Calculated results with some random noise added

[approximate hybrid DFT (HSE06)] baddeleyite-type hafnium oxide, nearest-neighbor Sn_Hf–S_O pair (remark: S_O–Sn_Hf(+8) has rearranged away from the named sites; the host may rearrange around S_O–Sn_Hf(+8); S_O–Sn_Hf(+8) may not be converged; S_O(+8) may not be converged; a level of S_O–Sn_Hf may be missing): binding energy (positive if they attract) (Fermi level at the host's own trapped hole's level) = -0.02 eV